These calculated values have been blurred a little, so none is exact

## α-Al₂O₃ (R-3c, rhombohedral), Oᵢ–Y_Al pair
approximate HSE06 hybrid DFT results
complex binding energy (neutral pair from neutral constituents, positive means attraction): 1.08 eV

## m-ZrO₂, Y_Zr–N_O pair
approximate HSE06 hybrid DFT results
(-2/+1) charge transition level above the VBM: 1.64 eV

## baddeleyite-type HfO₂, Nᵢ–Nb_Hf pair
approximate HSE06 hybrid DFT results
remark: Nb_Hf–N_i can rearrange into a lower defect
(+3/+4) charge transition level above the VBM: 1.13 eV

## ZrHfO₄ (Pc, monoclinic), Y_Zr–Mg_Hf pair, an ordered alloy
approximate HSE06 hybrid DFT results
remark: the host may rearrange around Mg_Hf–Y_Zr(0); the host may rearrange around Mg_Hf(+1); a lower state of Mg_Hf(+1) may be missing
complex binding energy (Mg_Hf• + Y_Zr′ ⇌ (Mg_Hf–Y_Zr)×, positive means attraction): 0.41 eV

## GaN, V_N–Li_Ga pair
approximate HSE06 hybrid DFT results
complex binding energy (Li_Ga× + V_N• ⇌ (Li_Ga–V_N)•, positive means attraction): 2.76 eV